Estimates, from a fitted model

For each compound: ML-estimated band gap energy [electron volts]; ML-estimated formation energy [eV atom⁻¹]; ML-estimated modulus of rigidity [gigapascals]; ML-estimated volume per atom [Å³]
EuTl$_{2}$SiSe$_{0.4}$S$_{3.6}$ = 1.92 -1.14 14 26
Gd3ZnGaS7 = 2.90 -1.80 32 21
LiNbTeO6 = 3.40 -2.06 68 11.4
K2Cd3(SnS4)2 = 2.49 -0.85 12 27
AlSb0.02As0.98 = 2.09 -0.58 42 23
K$_{2}$TiLi$_{2}$S$_{4}$ [P4$_{2}$/mcm, tetragonal] = 2.94 -1.54 11 24
CdAgP = 0.51 -0.11 30 19.3
Sr2Ni0.1Zn0.9TeO6 = 4.09 -2.34 51 12.5